Output of a DFT surrogate (not simulated directly)

ML-HSE06 run on MnMg2F8 (C2) finished: estimated energy gap = 4.33 eV
ML-HSE06 run on CsKCo2Br8 (P-1) finished: estimated energy gap = 2.02 eV
ML-HSE06 run on Au2O3 (R-3m) finished: estimated energy gap = 2.04 eV
ML-HSE06 run on Cu2HgPd3S3 (Cccm) finished: estimated energy gap = 0.00 eV
ML-HSE06 run on Ca2GaSnAs3 (Pnma) finished: estimated energy gap = 0.86 eV
ML-HSE06 run on Cs4Pb8Sn (I4mm) finished: estimated energy gap = 1.01 eV
ML-HSE06 run on Ag6TaVS8 (P-4m2) finished: estimated energy gap = 1.90 eV
ML-HSE06 run on NaCa5ZnInO8 (P1) finished: estimated energy gap = 4.42 eV
ML-HSE06 run on Zn2InPSe2 (P3m1) finished: estimated energy gap = 1.83 eV
ML-HSE06 run on AcScS2 (R-3m) finished: estimated energy gap = 0.00 eV
ML-HSE06 run on NaCdBiF6 (P3) finished: estimated energy gap = 5.96 eV
ML-HSE06 run on Al5As3S3 (Pna2_1) finished: estimated energy gap = 2.68 eV
ML-HSEsol run on W2Si3O12 (P1) finished: estimated energy gap = 4.16 eV
ML-HSE06 run on CuZnTe4 (P-3) finished: estimated energy gap = 0.00 eV
ML-HSE06 run on Nb2Fe3Sr(AsO4)6 (R3) finished: estimated energy gap = 1.68 eV
ML-HSE06 run on Ba2Li2Ca4O11 (P2) finished: estimated energy gap = 4.58 eV